Surrogate-model predictions

| Formula | Theory | Remark | Ideal work of separation [J/m²] |
|---|---|---|---|
| NbAs(001)/rhombohedral Ga2O3(10-11) interface | ML-r2SCAN+rVV10 | this method failed a lab check: work of separation | 3.39 |
| AlF3(11-20)/BeS(110) interface | ML-r2SCAN+rVV10 | - | 0.84 |
| PdGa(100)/AlAsO4(01-12) interface | ML-r2SCAN+rVV10 | this method failed a lab check: work of separation | 1.3 |
| Zn(0001)–TiSi-terminated Mn5Si3-type Ti5Si3(10−11) interface | ML-r2SCAN+rVV10 | this method has passed no lab check, and failed one on pairs that react | 2.43 |
| P63/mmc Ru2B3(10-10) on I4/mmm HfH2(101) | ML-r2SCAN+rVV10 | - | 3.79 |
| TiTe2(0001)/RbDyO2(10-11) interface | ML-r2SCAN+rVV10 | this method failed a lab check: work of separation | 0.31 |
| Pm-3n Nb3Te(111) on P-3m1 Sb2Te(0001) | ML-r2SCAN+rVV10 | - | 2.44 |
| δ-NbN(100)/PrOI(001) interface | ML-r2SCAN+rVV10 | this method failed a lab check: work of separation | 0.36 |
| P4/mcc TaTe4(110) on Fddd Sc2Se3(001) | ML-r2SCAN+rVV10 | this method failed a lab check: work of separation | 0.27 |
| Be(0001)/AgScSe2(0001) interface | ML-r2SCAN+rVV10 | this method failed a lab check: work of separation | 1.32 |
| Sr4As2O(001)/LiOH(001) interface | ML-r2SCAN+rVV10 | - | 0.8 |
| Hf2S(0001)/BeO(10-10) interface | ML-r2SCAN+rVV10 | this method failed a lab check: work of separation | 1.45 |
| RuO2(100)/PbBrF(001) interface | ML-r2SCAN+rVV10 | this method failed a lab check: work of separation | 0.28 |
| Co2B(110)/VN(100) interface | ML-r2SCAN+rVV10 | - | 3.33 |
| LaPd3(111)/Ta5Ge3(110) interface | ML-r2SCAN+rVV10 | - | 3.14 |
| CaTe(100)/ScAlN2(010) [wurtzite (10-10)] interface | ML-r2SCAN+rVV10 | - | 0.83 |